ML-r2SCAN+rVV10 gives In2Mn2Si2Te3S3 (space group No. 20) (temperature: 300) a directionally averaged lattice thermal conductivity κl at 300 K for a monoisotopic composition (Peierls–Boltzmann equation, r2SCAN) of 1.49 W/mK. ML-RPBE predicts that the (100) face of YLa6Se8 (space group No. 225) has a RPBE adsorption energy of NH2 of -0.65 eV.